According to ML-r2SCAN meta-GGA, Pt$_6$Ti$_5$Si (space group No. 10) has a shear modulus of elasticity of 87 GPa.
According to ML-r²SCAN with HSE06 band edges, interstitial H in Cu2CdSiSeS3 (space group Cm) (in the growth that favours it most) (remark: further charges may be stable) has an E$_{form}$ (E$_F$ at midgap) of 1.87 eV.
At the ML-r2SCAN meta-GGA level, amorphous BaO-B$_2$O$_3$-P$_2$O$_5$ (molar ratio 74.2:17.6:8.2) (remark: a learned potential made the glass) shows a static relative permittivity ε$_r$ of 11.9.
According to ML-r²SCAN+rVV10, amorphous Ga$_2$O$_3$-ZnO (molar ratio 43.9:56.1) (remark: a learned potential made the glass) has an energy of formation from the elements of -1.85 eV/atom.
At the ML-r²SCAN+rVV10 with HSE06 band edges level, cubic YSe(100) deposited on orthorhombic MoO$_3$(100) (remark: this method failed a lab check) shows an n-SBH of 0.19 eV.
At the ML-r2SCAN meta-GGA level, a (213)-oriented KLaSr$_2$F$_8$ surface (space group No. 139) shows a surface formation energy of 0.51 J/m².
At the ML-r2SCAN meta-GGA level, a neutral Ti vacancy in Ba8SiTi7O24 (space group I4mm) (Ti-rich) shows a ΔE$_f$ of 13.35 eV.
At the ML-PBE0 level, AlPrRb$_2$O$_4$ (space group No. 82) (remark: without LO-TO splitting) shows a maximum zone-center phonon frequency (no LO-TO splitting) of 777 cm^-1.
At the ML-r2SCAN meta-GGA level, a dilute Ni solute in platinum (space group No. 225) shows a solution energy relative to the elemental solute of -0.39 eV.
At the ML-r²SCAN+rVV10 level, At$_9$C$_4$I$_3$ (space group No. 2) shows a heat of formation of 0.14 eV/atom.
According to ML-HSE06 hybrid DFT, Sr$_3$B$_6$Te$_{16}$S$_2$ (space group No. 26) has a predicted bandgap of 1.21 eV.
At the ML-r²SCAN+rVV10 level, Os(0001) on LaGaO3(120) (orthorhombic perovskite structure) (remark: this method failed a lab check) shows a work of separation (WoS) of 1.61 J/m².
At the ML-optB86b-vdW level, VRb$_2$Cl$_5$ (space group No. 42) shows a heat of formation of -1.83 eV/atom.
According to ML-r²SCAN+rVV10 with HSE06 band edges, cubic NdTe(100) deposited on La$_2$Al$_4$S$_9$(001) (Pbam) (remark: this method failed a lab check; 4f levels left out) has an n-SBH of 0.36 eV.
According to ML-DD-RSH-CAM, the point defect V$_{\mathrm{O}}$ in Mo$_4$SnK$_4$O$_{16}$ (space group No. 15) (remark: further charges may be stable) has an E(+/0) - E$_{VBM}$ of 5.57 eV.
At the ML-r²SCAN+rVV10 level, amorphous Hf$_{0.84}$Al$_{0.16}$O$_{1.7}$N$_{0.15}$ (remark: a learned potential made the glass) shows a mass per unit volume of 8.88 g/cm³.
At the ML-r²SCAN+rVV10 level, corundum-structured Ga$_2$O$_3$(11$\bar{2}$0) with a Nb(110) overlayer (remark: this method failed a lab check) shows a work of separation (WoS) of 3.14 J/m².
At the ML-r²SCAN+U level, Na$_2$FeBr$_4$ (space group No. 91) shows a predicted bandgap of 3.11 eV.
At the ML-r²SCAN+rVV10 level, amorphous As80Bi20 oxide (remark: a learned potential made the glass) shows a Young's modulus of elasticity of 44.7 GPa.
According to ML-r²SCAN+rVV10 with HSE06 band edges, monolayer GaTe on Ir(111) (remark: this method failed a lab check) has an n-SBH of 0.82 eV.
At the ML-r²SCAN+rVV10 level, P$_{10}$H$_4$F$_2$ (space group No. 14) shows an electron effective mass of 1.23 m0.
According to ML-r²SCAN+rVV10 with HSE06 band edges, the point defect O$_{\mathrm{S}}$ in tin disulfide (space group No. 186) (at the defect's most favorable μ limit) (remark: further charges may be stable) has an E$_{form}$ (E$_F$ at midgap) of 0.67 eV.
At the ML-r2SCAN meta-GGA level, MnCoCa$_3$O$_6$ (space group No. 167) shows an electron effective mass of 7.4 m0.
At the ML-r²SCAN+rVV10 level, rhombohedral TlErS$_2$(0001) on orthorhombic Ba$_2$ZnSb$_2$(010) (remark: this method failed a lab check) shows a work of interfacial separation of 0.39 J/m².
At the ML-r²SCAN+rVV10 level, amorphous La$_{51}$Y$_{41}$H$_8$ (2.301 g/cm3) (remark: a learned potential made the glass) shows an energy of formation from the elements of 0.04 eV/atom.
At the ML-GW (G0W0@r²SCAN) level, NeBe$_2$SiP$_4$Pb (space group No. 82) shows a predicted bandgap of 1.12 eV.
At the ML-r²SCAN with hybrid band edges level, an a-Ta$_{0.6}$Ga$_{0.4}$O$_{2.1}$/MoS$_2$ monolayer gate stack (remark: a learned potential made the glass; this method failed a lab check) shows a conduction band discontinuity (insulator relative to the semiconductor) of 1.39 eV.
At the ML-r²SCAN+rVV10 level, AuYSrTe$_3$ (space group No. 62) shows a hole effective mass of 0.47 m0.
At the ML-HSE06 hybrid DFT level, amorphous Si0.42Y0.34La0.24OxNy (N/(N+O) = 0.4) (remark: a learned potential made the glass) shows a predicted E$_g$ including tail states of 3.95 eV.
At the ML-HSE06 + spin-orbit coupling level, a GaAs$_{1-x}$Sb$_x$ (x = 0.5)/In$_{0.0625}$Al$_{0.9375}$As$_{0.3125}$Sb$_{0.6875}$ heterostructure (substrate: InP(001)) (remark: this method failed a lab check) shows a valence-band offset (first layer minus the second layer) of 0.18 eV.
According to ML-r²SCANh, MgCoCrS4 (space group P21) has a predicted bandgap of 1.70 eV.
According to ML-r²SCAN+rVV10 with HSE06 band edges, Pm-3m TaIr3(100) on I41/amd TiO2(112) (remark: this method failed a lab check) has an n-SBH of 0.34 eV.